Surrogate-model predictions for known or invented materials (not first-principles results)

Q: What does ML-r²SCAN give for the (110) surface of CsMg5Zn2Sb5 (Pmma) (from the bulk band edges)?
A: The CBM depth below vacuum is 3.12 eV.

Q: What does ML-r²SCAN+rVV10 give for triclinic Si₉H₁₀Rh₂O₅ (P-1)?
A: The electron density-of-states effective mass is 3.4 m0.